Estimates, from a fitted model

# ML-estimated bandgap [electron-volts]; ML-estimated melting point T_m [kelvin]; ML-estimated volume per atom [Å³]
FeCoO3 = 1.49 1670 9.50
KP3Sn2 = 1.35 915 27.0
Cs0.08Rb0.92TmS2 = 3.92 1865 26.7
Fe2SO6 = 2.37 1172 11.39
Er1.5Cu0.5Se2.3 = 1.66 1687 24.3
BaAg8GeSe7 = 1.03 1120 23.6
Rb3Ta3(BO6)2 = 4.19 1641 13.52
KSrAsS4 = 2.86 998 26.8
PdS0.2Se1.8 = 0.62 946 21.1
SrScCuO3 = 3.56 1818 14.08
Fe2CCl2 = 2.00 869 16.67
H1.6Te0.4 = 4.87 212 16.94
Ba2ScGaO5 = 4.64 1989 15.78
LiCo0.5Ga0.5Se2 = 1.87 1125 22.7
LaSb0.9V0.1Se2O [P4/nmm] = 0.69 1310 23.3
EuH2C1.4F0.6O6 = 3.63 866 10.46
Ge0.3Pb0.7S = 1.33 998 25.0
TlCu2SbS4 = 1.15 857 22.1
Sr4Ni3Mo8O23 = 0.86 1619 11.68
CdSe0.89O0.11 = 1.61 1404 26.6
NaDyTiO4 = 3.97 1790 12.57
AgCdPS4 = 2.71 998 21.8
Ge0.71Sn0.29Sb4Te7 = 0.38 800 31.3
TlGdSe2 [R-3m] = 1.63 1535 29.0